# Machine-learning estimates for materials that may not exist

1. Y3LaSb2As2 [F-43m]: ML-r2SCAN resistivity times mean free path 163 ×10⁻¹⁶ Ω m²
2. Ca3Pd [P2_1/m]: ML-r²SCAN+rVV10 resistivity times mean free path 25.3 ×10⁻¹⁶ Ω m²
3. NiSb3 [R-3m]: ML-r²SCAN+rVV10 resistivity times mean free path 15.4 ×10⁻¹⁶ Ω m²
4. Zr6TaAl5SiNi2 [P2_1/c]: ML-r2SCAN resistivity times mean free path 27.5 ×10⁻¹⁶ Ω m²
5. Mo4In3Mn2Ta6I3 [P6_3/mmc]: ML-r2SCAN resistivity times mean free path 44.0 ×10⁻¹⁶ Ω m²
6. Zn2Ti2Mg2LaBa [P4/nmm]: ML-r2SCAN resistivity times mean free path 26.9 ×10⁻¹⁶ Ω m²
7. PtSrGe2 [Cmcm]: ML-r2SCAN resistivity times mean free path 16.1 ×10⁻¹⁶ Ω m²
8. HoSr8Sb2P2Se5 [P2/m]: ML-r2SCAN resistivity times mean free path 85 ×10⁻¹⁶ Ω m²